* Ba2Ga3Pd9Pt6 (P6_3/mmc, No. 194): ML-r²SCAN reflectance (450 nm) 54 %
* LaNi3Cu9 (C2/m, No. 12): ML-r²SCAN reflectance (450 nm) 56 %
* Ca2YZn6 (P6/mmm): ML-r²SCAN reflectance (450 nm) 55 %
* Ti6N4As (C222): ML-r²SCAN reflectance (450 nm) 52 %
* Ba3La15Ge2Te19 (C2/m, No. 12): ML-r²SCAN+rVV10 reflectance (450 nm) 23 %
* SrIrGe (I4_1md, No. 109): ML-r²SCAN reflectance (450 nm) 45 %
* La2In6Ag (P-3m1, No. 164): ML-r²SCAN reflectance (450 nm) 60 %
* Sr10Pd3O3 (P1, No. 1): ML-r²SCAN reflectance (450 nm) 28 %
* LiEu4Zr14Al3N25 (P4/mmm, No. 123): ML-r²SCAN reflectance (450 nm) 31 %
* ZrTi5Zn6 (I4/m, No. 87): ML-r²SCAN reflectance (450 nm) 52 %
* AgBi2Se4 (C2/m, No. 12): ML-r²SCAN+rVV10 reflectance (450 nm) 47 %
* YSn2SeS3 (R-3m): ML-r²SCAN+rVV10 reflectance (450 nm) 36 %
* SrRhAs (I4_1md, No. 109): ML-r²SCAN reflectance (450 nm) 47 %
* Sn4CuMn (P4/mmm, No. 123): ML-r²SCAN reflectance (450 nm) 70 %
* V3Co5Cu10Pd15Ru3 (P-3m1, No. 164): ML-r²SCAN reflectance (450 nm) 63 %
* Y5SbSe4 (I4/mmm, No. 139): ML-r²SCAN reflectance (450 nm) 20 %
* SrMo3Si2 (P6/mmm, No. 191): ML-r²SCAN reflectance (450 nm) 50 %
* CuP (Pnma, No. 62): ML-r²SCAN reflectance (450 nm) 43 %
* CuSeTe (Pmn21): ML-r²SCAN reflectance (450 nm) 40 %
* LaNi4Ga (P-6m2, No. 187): ML-r²SCAN reflectance (450 nm) 52 %
* Ca12TiSn2Pd12 (P4/mmm): ML-r²SCAN reflectance (450 nm) 46 %
* W12PtGe3 (Pmmm, No. 47): ML-r²SCAN reflectance (450 nm) 56 %
* CaZn2 (Imma, No. 74): ML-r²SCAN reflectance (450 nm) 67 %
* Y4GeSi2 (I-42d, No. 122): ML-r²SCAN+rVV10 reflectance (450 nm) 41 %
* La3Mg11 (Immm, No. 71): ML-r²SCAN reflectance (450 nm) 63 %
* WMn2Pt9 (P4/mmm): ML-r²SCAN reflectance (450 nm) 63 %
* Y2AgSb5 (I4mm): ML-r²SCAN reflectance (450 nm) 55 %
* Sc3Ga2IrIn3 (P-62m): ML-r²SCAN reflectance (450 nm) 49 %
* Mg3Mn2Co11Ge4B3 (P-3m1, No. 164): ML-r²SCAN reflectance (450 nm) 46 %
* LiMgAl6 (Fm-3m): ML-r²SCAN reflectance (450 nm) 85 %
* SrMgAgAl2 (Imm2, No. 44): ML-r²SCAN reflectance (450 nm) 59 %
* ordered Sr0.5Ca0.5Mg (P4/mmm, No. 123): ML-r²SCAN reflectance (450 nm) 60 %